| Crystal | Method | Remark | Valence band offset E_v(In0.6875Ga0.3125As) − E_v(In0.5625Ga0.4375P0.5625Sb0.4375) [eV] |
|---|---|---|---|
| junction between InGaAs (In fraction 0.6875) and In0.5625Ga0.4375P0.5625Sb0.4375 on a (001) InP substrate | ML-HSE06 + SOC | this method failed a lab check | -0.24 |